This document contains no calculations or measurements, only machine-learned estimates of what each named method would give. Some random noise has been added.

ML-estimated HSE06 neutral-pair binding energy for the first-neighbour pair formed by a single vanadium atom replacing Te and one copper atom adsorbed on the sheet in 1L-MoTe<sub>2</sub>: 2.20 eV.
Estimated binding energy of the complex (positive means attraction) for neutral defects for a Re atom occupying a Si lattice site paired with a Zn atom occupying a Ge lattice site in zinc-blende Si0.5Ge0.5 (F-43m, cubic, alloy with ordered site occupancy) (ML-estimated HSE06): 0.2 eV.
The ML-estimated r2SCAN number for the interfacial dopant segregation energy of substitutional phosphorus in the interfacial region of VNi<sub>2</sub> (relaxed from COD 1523674)/Ge(001) (remark: an idealized interface) is -1.4 eV.
ML-estimated r2SCAN | bismuth substituting for Si at the buried interface of ZrGe<sub>2</sub>-covered Si(001) (remark: an idealized interface) | segregation energy (minimum dopant energy over interface sites minus its energy within the semiconductor) | -1.1 eV
Within the ML-estimated r2SCAN approximation, the segregation energy (minimum dopant energy over interface sites minus its energy within the semiconductor) for titanium at an interstitial site placed at the Yb-on-Ge(110) interface (remark: an idealized interface) takes the value about -2.7 eV.
For reference, the ML-estimated HSE06 binding energy (positive if they attract) (between neutral defects) for the Hfᵢ-N_Si associate in zinc-blende Si₀.₅Ge₀.₅ (F4̄3m, an ordered alloy) is about 2.8 eV.
According to ML-estimated HSE06, the binding energy of the complex (neutral defects, > 0 is attractive) for a pair made of a vacancy on the Si sublattice and Ta at the Si position in β-Si₃N₄ equals about 4.9 eV.
Property: bulk-to-interface segregation energy; system: the hafnium interstitial at the Ge(111) face beneath a layer of Nb<sub>5</sub>Si<sub>3</sub> (relaxed from COD 1528784) (remark: an idealized interface); ML-estimated r2SCAN value: about -2.4 eV.
We report the ML-estimated HSE06 pair binding energy (neutral defects, > 0 is attractive) for Ni in an interstitial position next to Be substituting for Ge in zinc-blende SiGe (long-range-ordered alloy) as 1.7 eV.
The short answer is that the ML-estimated HSE06 binding energy (positive if they attract) (between neutral defects) for the complex formed by Si replacing Hf and Al replacing Zr in ordered Hf₀.₅Zr₀.₅O₂ (Pc, No. 7, ordered mixed crystal) is about 1.1 eV.
The ML-estimated HSE06 number for the binding energy (positive if they attract) (between neutral defects) of As on Hf's site next to interstitial O in monoclinic HfO2 (P21/c) is 3.4 eV.
